These calculated values have been blurred a little, so none is exact

{"compound": "AlAs", "space_group": "F-43m", "system": "N migration by the vacancy mechanism, zinc-blende, on As's site, paired with a vacancy of As, charge -1", "method": "approximate r²SCAN", "ΔEm for 3D migration [eV]": 2.18}
{"compound": "zinc blende SiGe", "system": "nearest-neighbor P_Si–P_Si pair, long-range-ordered alloy", "method": "approximate HSE06", "remark": "P_Si–P_Si can rearrange into a lower defect; P_Si(+1) can rearrange into a lower defect", "association energy ((P_Si-P_Si)^{•} formed from P_Si^{•} + P_Si^{•} + e⁻, energy cost of separating the pair) [eV]": -0.47}
{"compound": "cubic yttrium oxide", "space_group": "Ia-3, cubic", "system": "nearest-neighbor N_O–Si_Y pair", "method": "approximate HSE06", "association energy ((N_O-Si_Y)′′ formed from N_O′ + Si_Y′, energy cost of separating the pair) [eV]": 1.06}
{"compound": "aluminum nitride", "system": "nearest-neighbor Sc_Al–V_N pair", "method": "approximate HSE06", "association energy ((Sc_Al-V_N)^{•} formed from Sc_Al^{×} + V_N^{•}, energy cost of separating the pair) [eV]": 0.62}
{"compound": "CaF2", "space_group": "Fm-3m", "system": "As migration by the interstitial mechanism, fluorite-type, charge -1", "method": "approximate r²SCAN", "(1 1 1) in-plane migration barrier [eV]": 0.31}
{"compound": "θ-alumina", "space_group": "C2/m, monoclinic", "system": "manganese interstitial migration, doubly positive, unpaired electrons: 5", "method": "approximate HSE06", "Em along [0 1 0] [eV]": 1}
{"compound": "monoclinic HfO2", "space_group": "P21/c", "system": "Al on Hf's site next to S on O's site", "method": "approximate HSE06", "remark": "a level of Al_Hf–S_O may be missing", "(−/3+) level relative to the valence band maximum [eV]": 2.39}
{"compound": "wurtzite GaN", "space_group": "P63mc", "system": "Ca on Ga's site next to Cd on Ga's site", "method": "approximate HSE06", "(0/+) level relative to the valence band maximum [eV]": -0.02}
{"compound": "silicon", "system": "nearest-neighbor In_Si–V_Si pair", "method": "approximate HSE06", "association energy ((In_Si-V_Si)^{×} formed from In_Si′ + V_Si^{•}, energy cost of separating the pair) [eV]": 2.39}
{"compound": "beta-gallium oxide", "space_group": "C2/m, monoclinic", "system": "nearest-neighbor In_Ga–S_O pair", "method": "approximate HSE06", "(0/2+) level relative to the valence band maximum [eV]": 1.29}
{"compound": "tetragonal strontium titanate", "space_group": "I4/mcm, tetragonal", "system": "indium interstitial migration, triply positive", "method": "approximate HSE06", "ΔEm for 3D migration [eV]": 0.68}
{"compound": "monoclinic zirconia", "system": "nearest-neighbor Ca_Zr–N_O pair", "method": "approximate HSE06", "remark": "Ca_Zr–N_O(-1) has rearranged away from the named sites; the host may rearrange around Ca_Zr–N_O(-1)", "(3−/−) level relative to the valence band maximum [eV]": 2.35}